Estimates, from a fitted model

ML-estimated volume per atom [Å³ per atom]:
Co₂EuO₆H₆ is 9.02
P-421m Nd2Ge3S3N4 is 17.68
Mn₂LaSrS₆ is 21.4
Rb2PAu is 31.0
La₀.₈Ca₀.₂CoSi is 19.51
Ag₅Y is 19.20
P-1 Rb4SiO4 is 20.0
Cr₂Mn₃Ge₃S₁₂ is 19.66